Rough figures, taken from calculations and perturbed at random.

Turning to a substitutional calcium impurity at the hafnium site next to a substitutional nitrogen impurity at the oxygen site in monoclinic hafnia (No. 14), the approximate r2SCAN lowest energy found at a separation of 4.49 Å relative to the nearest-neighbor pair (charge state -3) amounts to -0.18 eV.
The approximate r2SCAN data give the lowest energy found at a separation of 4.52 Å relative to the nearest-neighbor pair (charge state 0) for Te on Si's site next to Zn on Si's site in diamond cubic Si (Fd-3m) as 1.1 eV.
Method: approximate r2SCAN; property: lowest energy found at a separation of 3.83 Å relative to the nearest-neighbor pair (charge state 0); structure: a substitutional nitrogen impurity at the oxygen site next to a substitutional titanium impurity at the indium site in bixbyite indium(III) oxide; value: -0.01 eV.
Here the lowest energy found at a separation of 4.81 Å relative to the nearest-neighbor pair (charge state +1) for F on O's site next to Ti on Hf's site in HfZrO4 (Pc, an ordered alloy) is given by approximate r2SCAN as -0.2 eV.
Next is F on O's site next to Zr on Y's site in cubic Y2O3 (Ia-3), where approximate r2SCAN puts the lowest energy found at a separation of 5.23 Å relative to the nearest-neighbor pair (charge state +2) at about -0.08 eV.
Applied to a substitutional phosphorus impurity at the sulfur site next to a substitutional tungsten impurity at the molybdenum site in molybdenite (molybdenum disulphide) (No. 194), approximate r2SCAN gives the lowest energy found at a separation of 3.98 Å relative to the nearest-neighbor pair (charge state -1) as about 0.0 eV.
